Estimated by a model fitted to DFT

{"formula": "C", "sg": "Fd-3m", "case": "diffusing Cr interstitials, q = +1, diamond-cubic", "xc": "ML-estimated r2SCAN", "migration enthalpy [eV]": 1.96}
{"formula": "HfO2", "case": "O-site Te with an adjacent O vacancy carrying total charge +2, polar orthorhombic", "xc": "surrogate r2SCAN", "migration barrier [eV]": 2.33}
{"formula": "TiSi2", "case": "Au_Ti–V_Ti complex, C54", "xc": "surrogate r2SCAN", "migration energy [eV]": 4.7}
{"formula": "garnet Y3Al5O12", "case": "Fe in interstitial configuration in charge state 0", "xc": "ML-HSE06", "migration barrier [eV]": 0.54}
{"formula": "quartz-type GeO2", "case": "Ag(i) with charge 0", "xc": "surrogate r2SCAN", "diffusion barrier [eV]": 0.25}
{"formula": "CaF2", "sg": "Fm-3m", "case": "+2 state of interstitial Ge atoms, fluorite-type", "xc": "surrogate HSE06", "migration barrier [eV]": 1.64}
{"formula": "rock-salt MgO", "case": "interstitial N, q = +3", "xc": "surrogate HSE06", "kinetic barrier to long-range diffusion [eV]": 1.34}
{"formula": "TiO2", "case": "interstitial Ta atom in the +3 charge state, anatase", "xc": "estimated r2SCAN", "diffusion barrier [eV]": 1.75}
{"formula": "GaAs", "sg": "F-43m", "case": "Cr on interstitial sites with charge +3, zinc-blende", "xc": "ML-predicted r2SCAN", "hopping barrier for long-range diffusion [eV]": 1.31}
{"formula": "AlAs", "sg": "F-43m", "case": "Cu in interstitial configuration [0], zinc-blende", "xc": "ML-r2SCAN", "migration barrier [eV]": 0.39}
{"formula": "AlN", "sg": "P63mc", "case": "vacancy-mediated I_N (V_N partner) carrying total charge +1, wurtzite", "xc": "surrogate r2SCAN", "migration energy [eV]": 5.03}
{"formula": "zinc-blende ZnTe", "case": "+2 state of Se on interstitial sites", "xc": "ML-HSE06", "migration barrier [eV]": 0.82}
{"formula": "monoclinic ZrO2", "case": "Ga on O moving with a neighbouring V_O, q = +1", "xc": "surrogate r2SCAN", "energy barrier for diffusion (excluding formation) [eV]": 2.77}
{"formula": "bcc Nb", "case": "Mg_Nb + V_Nb complex", "xc": "ML-estimated r2SCAN", "migration barrier [eV]": 0.91}
{"formula": "La2O3", "case": "mobile interstitial As in the +1 charge state, hexagonal", "xc": "ML-predicted r2SCAN", "migration barrier [eV]": 1.07}
{"formula": "CdTe", "sg": "F-43m", "case": "interstitially diffusing Sb [+1], zinc-blende", "xc": "surrogate HSE06", "migration energy [eV]": 0.69}
{"formula": "HfSiO4", "case": "Ti on interstitial sites with charge 0, zircon-type", "xc": "ML-estimated r2SCAN", "rate-limiting migration barrier [eV]": 0.79}
{"formula": "SiO2", "sg": "P3221", "case": "Se on the O site paired with a O vacancy [0], α-quartz", "xc": "surrogate r2SCAN", "migration enthalpy [eV]": 4.98}
{"formula": "MoS2", "sg": "P63/mmc", "case": "+1 state of the interstitial Cl atom, bulk 2H", "xc": "surrogate HSE06", "migration barrier [eV]": 0.8}
{"formula": "TiC", "case": "W_Ti + V_Ti complex, rock-salt", "xc": "surrogate r2SCAN", "migration barrier [eV]": 5.64}
{"formula": "3C-SiC", "case": "0 state of Zr substituting C and migrating via a C vacancy", "xc": "ML-predicted r2SCAN", "energy barrier for diffusion (excluding formation) [eV]": 5.42}
{"formula": "Y2O3", "sg": "Ia-3", "case": "I migration by the interstitial mechanism, bixbyite, charge +1", "xc": "estimated r2SCAN", "migration barrier [eV]": 1.34}
{"formula": "TaC", "sg": "Fm-3m", "case": "vacancy-assisted Cu on C sites (with V_C), rock-salt", "xc": "estimated r2SCAN", "diffusion barrier [eV]": 3.78}
{"formula": "Al2O3", "sg": "C2/m", "case": "0 state of C in interstitial configuration, θ-phase", "xc": "ML-r2SCAN", "diffusion barrier [eV]": 1.36}